* cubic Sm2O3: ML-r2SCAN meta-GGA (remark: without LO-TO splitting) highest-frequency Γ mode without LO–TO splitting 567 cm⁻¹
* Mg10Mn5Ga5Sn2 (10-11) (space group P-6m2): ML-r²SCAN+rVV10 work function Φ 3.80 eV
* Y3Hf3CoC6N12 (space group C2221), Co vacancy diffusion, ion charge: 3, path: the easiest: ML-HSE06 on a learned potential's paths activation energy for migration 2.50 eV
* Mg2Sc3PbAu3O9 (10-1) (space group P-1): ML-r2SCAN meta-GGA VBM depth below vacuum 4.82 eV
* Y3ScO6 (space group Ia-3), N substituting for O (NO): ML-r²SCAN with HSE06 band edges (remark: further charges may be stable) E(-/0) - E_VBM 2.31 eV
* amorphous Sn41Se23Y18S18: ML-r2SCAN meta-GGA (remark: a learned potential made the glass) dielectric constant κ (static) 27.5
* Cs2KTl2Br3Cl6 (space group P21), neutral Cs vacancy (VCs), Cs-rich: ML-r²SCAN+rVV10 E_form 5.82 eV
* Mg3W2H18 (space group R-3c): ML-HSE06 hybrid DFT predicted band-gap energy 4.97 eV